A fitted model's guesses

InGaN2(100) [wurtzite (11-20)]/LaYO3(100) junction | ML-r2SCAN+rVV10 (remark: this method failed a lab check) | work of separation 2.09 J/m²
Zr8N9 in Cmcm | ML-DFT-r2SCAN | energy of formation -1.89 eV per atom
TaNb5Cd2 in I4/mmm | ML-DFT-r2SCAN | shear modulus 45.1 GPa
Pb(001) in contact with Zr-terminated CaZrO3(010) | ML-r2SCAN+rVV10 (remark: this method failed a lab check) | work of separation 0.53 J/m²
CoCs2P2S6 in P21/c | ML-r2SCAN+rVV10 | predicted band gap 1.34 eV
BaMgTe2 in Pnma, Si_Ba, in the growth that favours it most | ML-r2SCAN+rVV10 with HSE06 band edges (remark: further charges may be stable) | formation energy with Fermi level in mid gap 1.45 eV
ZrIr2–GaN(000-1) interface | ML-DFT-r2SCAN | interface energy 1.13 J/m²
Br6CaKSc (10-12) in P-31c | ML-r2SCAN+rVV10 | surface energy 0.23 J/m²
Br in Ag at 800 K | ML-DFT-r2SCAN | free energy of segregation to grain boundaries -0.50 eV
interface between MnSi and Al2O3 | ML-DFT-r2SCAN (remark: a learned potential made the glass) | unrelaxed work of separation 0.97 J/m²
Ni(111) in contact with KBr(110) | ML-r2SCAN+rVV10 (remark: this method failed a lab check) | work of separation 0.56 J/m²
CaHfN2 in R-3m | ML-r2SCAN, quasi-harmonic to first order | mean linear thermal expansion at 300 K by r2SCAN 9.0 10⁻⁶/K